Estimates for ideal, clean interfaces

Q: What does ML-estimated r2SCAN+rVV10 give for Pnma PdGe(011) on P42/mnm CoF2(101) (remark: this method failed a lab check: work of separation)?
A: The interfacial work of separation is 0.6 J/m².

Task: estimate the ML-estimated r2SCAN+rVV10 result for an Os(0001)/anti-anatase-structured Mo2N(100) stack (remark: this method has passed no lab check, and failed one on pairs that react).
Answer: interfacial work of separation 4.4 J/m²

Q: What does ML-estimated r2SCAN+rVV10 give for CuAu3(100) grown on MgB2(10-11)?
A: The interfacial work of separation is 2.7 J/m².

Task: estimate the ML-estimated r2SCAN+rVV10 result for Pn-3m Ag2O(110) on P3221 SiO2(10-11).
Answer: interfacial work of separation 1.9 J/m²

Q: What does ML-estimated r2SCAN+rVV10 give for P4/mmm TiAl(110) on P21/c MoO2(010)?
A: The interfacial work of separation is 2.9 J/m².

Q: What does ML-estimated r2SCAN+rVV10 give for Sn(110) grown on Sm2O2Te(103) (remark: this method failed a lab check: work of separation)?
A: The interfacial work of separation is 0.7 J/m².

Task: estimate the ML-estimated r2SCAN+rVV10 result for W5Si3(100) grown on Ba2ZrS4(001) (remark: this method failed a lab check: work of separation).
Answer: interfacial work of separation 1.3 J/m²

Q: What does ML-estimated r2SCAN+rVV10 give for Sb2Te3(0001) grown on HfS3(001)?
A: The interfacial work of separation is 0.3 J/m².

Task: estimate the ML-estimated r2SCAN+rVV10 result for CuGaS2(101) grown on LaCuO2(01-12).
Answer: interfacial work of separation 1.1 J/m²

Task: estimate the ML-estimated r2SCAN+rVV10 result for Pd(100) grown on β-W(100).
Answer: interfacial work of separation 5.3 J/m²

Q: What does ML-estimated r2SCAN+rVV10 give for Mo3B2(110) grown on SnS(100) (remark: this method failed a lab check: work of separation)?
A: The interfacial work of separation is 2.4 J/m².

Task: estimate the ML-estimated r2SCAN+rVV10 result for P-3m1 BaMg2Sb2(10-11) on Pnma Ca2Ge(100).
Answer: interfacial work of separation 0.9 J/m²

Q: What does ML-estimated r2SCAN+rVV10 give for monoclinic Al2O3(100) grown on HoNiSb(110)?
A: The interfacial work of separation is 0.7 J/m².

Task: estimate the ML-estimated r2SCAN+rVV10 result for Pd3Te2(010) grown on Ho2O2Se(01-11) (remark: this method failed a lab check: work of separation).
Answer: interfacial work of separation 0.9 J/m²

Q: What does ML-estimated r2SCAN+rVV10 give for Nb3Si2(110) grown on TiSe2(0001)?
A: The interfacial work of separation is 1.8 J/m².

Q: What does ML-estimated r2SCAN+rVV10 give for NiGe(001) grown on Nd(0001)?
A: The interfacial work of separation is 2.9 J/m².

Task: estimate the ML-estimated r2SCAN+rVV10 result for P42/nmc HfO2(001) on P42/nmc HgI2(001).
Answer: interfacial work of separation 0.2 J/m²

Task: estimate the ML-estimated r2SCAN+rVV10 result for In(110) grown on SrMnO3(100) (remark: this method failed a lab check: work of separation).
Answer: interfacial work of separation 1.7 J/m²

Task: estimate the ML-estimated r2SCAN+rVV10 result for KH(100) grown on hexagonal MoS2(0001).
Answer: interfacial work of separation 0.3 J/m²

Task: estimate the ML-estimated r2SCAN+rVV10 result for VNi3(001) grown on Mo3Ge(100).
Answer: interfacial work of separation 5 J/m²

Task: estimate the ML-estimated r2SCAN+rVV10 result for Ba2CaWO6(112) grown on Ca3WO6(10-1).
Answer: interfacial work of separation 2.8 J/m²

Task: estimate the ML-estimated r2SCAN+rVV10 result for BaNbO3(111) grown on Ta2C(01-11).
Answer: interfacial work of separation 2.6 J/m²

Task: estimate the ML-estimated r2SCAN+rVV10 result for R-3m KErS2(10-11) on P42/mnm MgF2(100).
Answer: interfacial work of separation 0.5 J/m²

Task: estimate the ML-estimated r2SCAN+rVV10 result for Fm-3m Cu(110) on P4/nmm LaCuOSe(100) (remark: this method failed a lab check: work of separation).
Answer: interfacial work of separation 1.3 J/m²

Task: estimate the ML-estimated r2SCAN+rVV10 result for Ga(100) grown on NaTmS2(0001) (remark: this method failed a lab check: work of separation).
Answer: interfacial work of separation 0.6 J/m²

Q: What does ML-estimated r2SCAN+rVV10 give for Pm-3m NiAl(110) on P63/mcm Zr5Al3C(0001)?
A: The interfacial work of separation is 3.2 J/m².

Task: estimate the ML-estimated r2SCAN+rVV10 result for Pnnm RuP2(101) on Pa-3 PtP2(100).
Answer: interfacial work of separation 3.4 J/m²

Task: estimate the ML-estimated r2SCAN+rVV10 result for Nb(110) grown on KN3(112) (remark: this method failed a lab check: work of separation).
Answer: interfacial work of separation 0.8 J/m²

Task: estimate the ML-estimated r2SCAN+rVV10 result for Fm-3m NiSi2(111) on C2/m NbAs2(20-1).
Answer: interfacial work of separation 1.8 J/m²

Q: What does ML-estimated r2SCAN+rVV10 give for HfSi2(001) grown on CaCN2(01-12) (remark: this method failed a lab check: work of separation)?
A: The interfacial work of separation is 0.9 J/m².

Q: What does ML-estimated r2SCAN+rVV10 give for I4/mcm Ta2Ni(110) on I41md TaAs(001)?
A: The interfacial work of separation is 5.2 J/m².

Task: estimate the ML-estimated r2SCAN+rVV10 result for P63/mmc Ti(10-10) on Pm-3n V3Si(100).
Answer: interfacial work of separation 4.9 J/m²